Within an ML model of a learned potential, Se0.45Si0.42Ge0.13 glass is found to have a density ρ of 3.55 g/cm^3. silicon strontium oxynitride glass (Sr/(Si+Sr) = 0.28, N/(N+O) = 0.28) was studied in an ML model of a learned potential, where its density ρ equals 3.18 g/cm^3. Within an ML model of a learned potential, Si0.71Zr0.17Sr0.12O1.88 glass is found to have a density ρ of 2.95 g/cm^3. Within an ML model of a learned potential, amorphous Si44Al43Ti8La5 oxide is found to have a density ρ of 2.73 g/cm^3. Sn0.85Al0.15O1.93 glass was studied in an ML model of a learned potential, where its density ρ equals 4.50 g/cm^3. Al0.4Ta0.36La0.24O1.86 glass was studied in an ML model of a learned potential, where its density ρ equals 5.96 g/cm^3. germanium aluminum oxynitride glass (Al/(Ge+Al) = 0.15, N/(N+O) = 0.35) was studied in an ML model of a learned potential, where its density ρ equals 3.75 g/cm^3. Within an ML model of a learned potential, Te0.65Si0.22Se0.13 glass is found to have a density ρ of 4.52 g/cm^3. Ti0.51Si0.49O2 glass was studied in an ML model of a learned potential, where its density ρ equals 2.97 g/cm^3. As0.34S0.32Se0.22Sb0.12 glass was studied in an ML model of a learned potential, where its density ρ equals 3.89 g/cm^3. Within an ML model of a learned potential, Se0.68As0.21Te0.11 glass is found to have a density ρ of 4.41 g/cm^3. Within an ML model of a learned potential, Si0.58La0.24Sc0.18O1.79 glass is found to have a density ρ of 3.61 g/cm^3. Within an ML model of a learned potential, aluminum silicon oxynitride glass (Si/(Al+Si) = 0.48, N/(N+O) = 0.33) is found to have a density ρ of 2.80 g/cm^3. Si0.96Mg0.04O1.96 glass was studied in an ML model of a learned potential, where its density ρ equals 2.19 g/cm^3. Within an ML model of a learned potential, Al0.36Y0.35Si0.29O1.65 glass is found to have a density ρ of 3.62 g/cm^3. Within an ML model of a learned potential, Se0.46S0.2Ge0.16Si0.13Sb0.05 glass is found to have a density ρ of 3.39 g/cm^3.